Estimated by a model fitted to DFT

Crystal & Functional & Remark & W$_{sep}$ [J/m²] \\
\hline
orthorhombic MgGeN$_2$(100) deposited on tetragonal ZrO$_2$(101) & estimated r²SCAN+rVV10 & - & 2.1 \\
monoclinic V$_2$O$_5$(001) deposited on rhombohedral Ba$_2$NF(0001) & estimated r²SCAN+rVV10 & - & 1.1 \\
P4/nmm BiOF(001) on P4/nmm LaOCl(001) & estimated r²SCAN+rVV10 & - & 0.3 \\
cubic TaN(100) deposited on cubic ScN(100) & estimated r²SCAN+rVV10 & this method failed a lab check: work of separation & 4.1 \\